Surrogate-model predictions

ML-predicted r²SCAN+rVV10 run on Fm-3m TiC(100) on Pm-3m Ni3Si(100) finished: work of separation = 3.9 J/m²
ML-predicted r²SCAN+rVV10 run on paraelectric BaAl₂O₄(0001) on a loellingite FeAs₂(010) substrate finished: work of separation = 0.8 J/m²
ML-predicted r²SCAN+rVV10 run on hexagonal Mg(101̄0) on an orthorhombic W₂C(010) substrate finished: work of separation = 3.2 J/m²
ML-predicted r²SCAN+rVV10 run on L12 VRh₃(100) on a B2 TiRe(100) substrate finished: work of separation = 5.9 J/m²
ML-predicted r²SCAN+rVV10 run on Fd-3m ZrMo2(110) on Fd-3m YRh2(100) finished: work of separation = 4.2 J/m²
ML-predicted r²SCAN+rVV10 run on tetragonal CuBSe₂(103) on a cubic GaP(110) substrate finished: work of separation = 0.7 J/m²
ML-predicted r²SCAN+rVV10 run on monoclinic Nb₂Se(100) on an α-W(110) substrate finished: work of separation = 3.2 J/m²
ML-predicted r²SCAN+rVV10 run on cubic LuRh₂(111) on an orthorhombic ZnSiN₂(100) substrate (remark: this method failed a lab check: work of separation) finished: work of separation = 2.8 J/m²
ML-predicted r²SCAN+rVV10 run on trigonal Ti₆O(0001) on a cubic BN(100) substrate (remark: this method failed a lab check: work of separation) finished: work of separation = 5.4 J/m²
ML-predicted r²SCAN+rVV10 run on P63/mmc PdTe(0001) on Fm-3m Na2Te(110) (remark: this method failed a lab check: work of separation) finished: work of separation = 0.8 J/m²
ML-predicted r²SCAN+rVV10 run on Cmc21 Zn2PN3(100) on Pnna BiTaO4(010) finished: work of separation = 1.1 J/m²
ML-predicted r²SCAN+rVV10 run on cubic YMg(100) on a cubic ZnSe(110) substrate (remark: this method failed a lab check: work of separation) finished: work of separation = 2 J/m²
ML-predicted r²SCAN+rVV10 run on hexagonal Ta₄AlC₃(0001) on a hexagonal MoTe₂(0001) substrate (remark: this method failed a lab check: work of separation) finished: work of separation = 1.6 J/m²
ML-predicted r²SCAN+rVV10 run on A15 Cr₃Si(100) on a trigonal TiSe₂(0001) substrate finished: work of separation = 1.8 J/m²
ML-predicted r²SCAN+rVV10 run on CsCl-type ThTe(110) on a tetragonal BaNb₄O₆(001) substrate finished: work of separation = 1.7 J/m²
ML-predicted r²SCAN+rVV10 run on tetragonal AlGaAs₂(112) [zincblende (110)] on an orthorhombic Bi₂S₃(100) substrate finished: work of separation = 0.5 J/m²
ML-predicted r²SCAN+rVV10 run on spinel MgIn₂S₄(100) on a cubic NaCl(100) substrate finished: work of separation = 0.2 J/m²
ML-predicted r²SCAN+rVV10 run on cubic TiN(100) on an orthorhombic CaNb₂O₄(100) substrate (remark: this method failed a lab check: work of separation) finished: work of separation = 1.4 J/m²
ML-predicted r²SCAN+rVV10 run on cubic MgAu(110) on a hexagonal TaSi₂(101̄0) substrate finished: work of separation = 2.2 J/m²
ML-predicted r²SCAN+rVV10 run on F-43m VFeSb(110) on Pnnm PtO2(100) finished: work of separation = 3.5 J/m²
ML-predicted r²SCAN+rVV10 run on cubic Laves phase ZrW₂(111) on a rhombohedral AgScO₂(0001) substrate (remark: this method failed a lab check: work of separation) finished: work of separation = 4.1 J/m²
ML-predicted r²SCAN+rVV10 run on cubic ScPt(110) on an orthorhombic BaAg₂(011) substrate finished: work of separation = 1.5 J/m²
ML-predicted r²SCAN+rVV10 run on P63/mmc Ti(0001) on Pbam Ru5Si3(010) finished: work of separation = 5.5 J/m²
ML-predicted r²SCAN+rVV10 run on cubic Ir(111) on a cubic CdTe(111)B substrate (remark: this method failed a lab check: work of separation) finished: work of separation = 1.8 J/m²
ML-predicted r²SCAN+rVV10 run on fcc Co(100) on an orthorhombic IrSi(011) substrate finished: work of separation = 3.4 J/m²
ML-predicted r²SCAN+rVV10 run on P63/mmc Ti2AlN(0001) on P-3m1 TiTe2(0001) finished: work of separation = 2.3 J/m²
ML-predicted r²SCAN+rVV10 run on P-3m1 PtSe2(0001) on P63/mmc Nb2AlC(0001) finished: work of separation = 2.7 J/m²
ML-predicted r²SCAN+rVV10 run on Sc(0001) on SiO2(111) (α-cristobalite structure) (remark: this method failed a lab check: a work of adhesion's change between two substrates) finished: work of separation = 2.2 J/m²
ML-predicted r²SCAN+rVV10 run on R-3m KDyS2(10-14) on Pnma LaYO3(100) finished: work of separation = 1 J/m²
ML-predicted r²SCAN+rVV10 run on face-centered cubic Ag(111) on a rock-salt ThP(100) substrate finished: work of separation = 1.6 J/m²
ML-predicted r²SCAN+rVV10 run on cubic LaMg₂(111) on a cubic Nb₃Pt(111) substrate finished: work of separation = 3 J/m²
ML-predicted r²SCAN+rVV10 run on L21 Co₂FeAl(100) on a hexagonal V₂AlC(0001) substrate finished: work of separation = 5.2 J/m²